Estimates for ideal, clean interfaces

[ML-predicted r2SCAN+rVV10] Cu(110)/NbSe2(0001): work of interfacial separation = 1.61 J m-2
[ML-predicted r2SCAN+rVV10] Nb3Au(100)/PaAs(100): work of interfacial separation = 2.75 J m-2
[ML-predicted r2SCAN+rVV10] TiIr3(100)/Fe(110): work of interfacial separation = 5.14 J m-2
[ML-predicted r2SCAN+rVV10] K(110) coating on LaPO4(010) (remark: this method failed a lab check: a work of adhesion's change between two substrates): work of separation (WoS) = 0.49 J m-2
[ML-predicted r2SCAN+rVV10] Ni3Sn4(001)/CuScO2(10-10) (remark: this method failed a lab check: work of separation): work of interfacial separation = 0.86 J m-2
[ML-predicted r2SCAN+rVV10] P63/mmc Lu(10-11) on P63/mmc Ti2GaN(0001): work of interfacial separation = 3.38 J m-2
[ML-predicted r2SCAN+rVV10] BaCu2O2(001)/monoclinic Al2O3(100): work of interfacial separation = 0.93 J m-2
[ML-predicted r2SCAN+rVV10] Pm-3m HoTl(100) on F-43m ZnS(110) (remark: this method failed a lab check: work of separation): work of interfacial separation = 1.88 J m-2
[ML-predicted r2SCAN+rVV10] V(110) coating on polar orthorhombic hafnia-structured HfO2(110) (remark: this method failed a lab check: a work of adhesion's change between two substrates): work of separation (WoS) = 2.58 J m-2
[ML-predicted r2SCAN+rVV10] ScNiBi(110)/PbSe(110): work of interfacial separation = 1.8 J m-2
[ML-predicted r2SCAN+rVV10] Nb2AlC(0001)/Rh(111): work of interfacial separation = 6.08 J m-2
[ML-predicted r2SCAN+rVV10] ZrN(100)/MgB4(101) (remark: this method failed a lab check: work of separation): work of interfacial separation = 2.16 J m-2
[ML-predicted r2SCAN+rVV10] Fm-3m Cu(111) on P-3m1 MgCl2(0001) (remark: this method failed a lab check: work of separation): work of interfacial separation = 0.24 J m-2
[ML-predicted r2SCAN+rVV10] ThP(100)/CaZrO3(010) (remark: this method failed a lab check: work of separation): work of interfacial separation = 1.89 J m-2
[ML-predicted r2SCAN+rVV10] Zr(0001) coating on Ca-terminated CaZrO3(010) (remark: this method failed a lab check: a work of adhesion's change between two substrates): work of separation (WoS) = 1.68 J m-2
[ML-predicted r2SCAN+rVV10] NbTe4(111)/PtS(112) (remark: this method failed a lab check: work of separation): work of interfacial separation = 1.17 J m-2